Approximate values from a learned model for known or invented materials (not first-principles results).

Formula	Symmetry	Functional	Modulus of rigidity (G) [GPa]
Hf₂ZnO	Cmcm	ML-r²SCAN	85
Sc₄TiPd₅	P4/mmm	ML-r²SCAN	37.6
Zr4RhAl	I422	ML-r²SCAN	29.2
Ti₅WCo₄	P4/mmm	ML-r²SCAN	77
Y₁₂SnSi₄S₂₈	P1	ML-r²SCAN	31.0
BaGa₂Rh	Cmcm	ML-r²SCAN	24.6
SrS₂O₇	P2/c	ML-r²SCAN	12.9
PrMg₄Ge	P4/mmm	ML-r²SCAN	33.4